Surrogate-model predictions

A Na interstitial defect paired with a substitutional B impurity at the C site (Na_i–B_C) in 4H-silicon carbide (P63mc) was studied in surrogate HSE06 (remark: shallow levels aren't counted), where its (0/+) thermodynamic transition level above the valence band edge equals 0.21 eV. A substitutional Ti impurity at the In site paired with a substitutional N impurity at the O site (TiIn–NO) in bixbyite indium oxide (Ia-3) was studied in ML-estimated HSE06, where its E_b ((N_O-Ti_In)^{×} from N_O′ + Ti_In^{•}, positive = bound) equals 0.55 eV. Within ML-predicted HSE06, the Si vacancy paired with a substitutional O impurity at the Ge site (VSi–OGe) in zinc blende Si0.5Ge0.5 (an ordered alloy) is found to have an E_b ((O_Ge-V_Si)^{•} from O_Ge^{•} + V_Si^{×}, positive = bound) of 2.46 eV. Within ML-predicted r2SCAN, Sn_i diffusion in monoclinic zirconia (P21/c) (2+ charge state) is found to have a migration barrier of 2.42 eV. Within ML-HSE06, a Cr interstitial defect paired with the O vacancy (Cr_i–V_O) in corundum (alumina) (remark: shallow levels aren't counted) is found to have a (4+/5+) thermodynamic transition level above the valence band edge of 0.93 eV. A Mn interstitial defect paired with a H interstitial defect (Mn_i–H_i) in monoclinic hafnium oxide was studied in ML-predicted HSE06, where its E_b ((H_i-Mn_i)^{•••} from H_i^{•} + Mn_i^{••}, positive = bound) equals -0.28 eV. Within ML-predicted HSE06, a vanadium interstitial defect paired with a substitutional Ca impurity at the Al site in rhombohedral lanthanum aluminate (R-3c) (remark: shallow levels aren't counted) is found to have a (2+/3+) thermodynamic transition level above the valence band edge of 1.26 eV. Interstitial Ga paired with a Cu interstitial defect (Ga_i–Cu_i) in α-gallium nitride was studied in ML-predicted HSE06 (remark: shallow levels aren't counted), where its (0/2+) thermodynamic transition level above the valence band edge equals 2.7 eV. W_i diffusion in zinc blende gallium arsenide (F-43m) (2+ charge state) was studied in estimated r2SCAN, where its migration barrier equals 1.32 eV. A Na interstitial defect paired with a substitutional Se impurity at the N site (Na_i–Se_N) in boron nitride (BN) (F-43m) was studied in estimated HSE06, where its E_b (Fermi level at the conduction band minimum, positive = bound) equals 1.3 eV. Within estimated HSE06, a Cr interstitial defect paired with a substitutional Br impurity at the Te site (Cr_i–Br_Te) in zinc blende cadmium telluride (F-43m) is found to have an E_b ((Br_Te-Cr_i)^{×} from Br_Te^{•} + Cr_i^{×} + e⁻, positive = bound) of 0.3 eV. Diffusion of the Nb_Ca-V_Ca complex in fluorite-type calcium fluoride (Fm-3m) (1+ charge state) was studied in surrogate HSE06, where its migration barrier equals 2.88 eV. Within surrogate HSE06, a Fe interstitial defect paired with a substitutional S impurity at the O site (Fe_i–S_O) in beta-gallium oxide is found to have an E_b (Fermi level in the middle of the gap, positive = bound) of 0.07 eV. Within ML-predicted HSE06, a Ni interstitial defect paired with a substitutional Hf impurity at the Al site (Ni_i–Hf_Al) in wurtzite aluminum nitride is found to have an E_b ((Hf_Al-Ni_i)^{•••} from Hf_Al^{•} + Ni_i^{••}, positive = bound) of -1.24 eV. Within ML-estimated HSE06, a substitutional Mn impurity at the La site paired with a substitutional Hf impurity at the La site (MnLa–HfLa) in hexagonal lanthanum oxide (P-3m1) is found to have an E_b ((Hf_La-Mn_La)^{••} from Hf_La^{•} + Mn_La^{•}, positive = bound) of 0.21 eV. Within estimated HSE06, substitutional Sb paired with substitutional P (SbC–PC) in cubic diamond (carbon) (remark: shallow levels aren't counted) is found to have a (0/+) thermodynamic transition level above the valence band edge of 3.44 eV.